Provenance: each value below was estimated by a machine-learned model emulating the named method, and none was calculated or measured. Some random noise has been added.

Using ML-estimated r2SCAN, we find that the interfacial segregation energy for the Ni interstitial at the interface of Si(110) with an overlayer of Pd (remark: an idealized interface) is about -1.2 eV.
Applied to As on the Ge sublattice next to substitutional Re in germanium (remark: all defects neutral), ML-estimated HSE06 gives the binding energy as 1.5 eV.
According to ML-estimated HSE06, the interstitial trapping energy for Ti at an interstitial site trapped by a vacancy decorated with one Mg on adjacent substitutional sites in Si (Fd-3m) (remark: all defects neutral) equals about 2.39 eV.
System: the O_i defect next to a single Y atom replacing Ga in wurtzite GaN; functional: ML-estimated HSE06; defect binding energy (pair and separate parts all uncharged, positive means bound): 0.76 eV.
The short answer is that the ML-estimated HSE06 defect-pair binding energy (all species neutral, positive for attraction) for H occupying one Si site and O substituting for Si in adjacent positions in the SiGe lattice is about 1.0 eV.
ML-estimated r2SCAN puts the energy of segregation (dopant at the optimal interface site minus dopant in the semiconductor) for the C interstitial at the buried interface of amorphous ErLaO3-covered Si(001) (remark: an idealized interface; a learned potential made the glass) at -2.6 eV.
The table lists the ML-estimated HSE06 neutral binding energy (referenced to the two isolated neutral defects, positive if pairing is favoured) for the Sr_In substitutional defect next to one Bi atom in place of a host O atom in In2O3 (Ia-3) as about 1.7 eV.
As for Co on the Ge sublattice directly beside substitutional Ba on the Ge site in germanium, the neutral binding energy (referenced to the two isolated neutral defects, positive if pairing is favoured) with ML-estimated HSE06 comes out at 1.6 eV.
